Predictions of a model fitted to DFT

Q: What does ML-r2SCAN shifted to the HSE06 gap give for Ce3MgAlS7 (Imm2)?
A: The ideal solar cell efficiency for a 0.5 μm thick absorber with direct absorption only is 3.2 %.

Task: estimate the ML-r2SCAN+U shifted to the HSE06 gap result for CaMnTi8(PO4)12 (R-3, no. 148).
Answer: optical absorption edge at 1 μm⁻¹ (direct transitions only) 4.05 eV